ML-r2SCAN+rVV10 gives La2Cu2Zn [P4/mbm] a cohesive energy of 3.86 eV/atom. ML-r2SCAN gives KCuHgF6 [Cmm2] a cohesive energy of 3.18 eV/atom.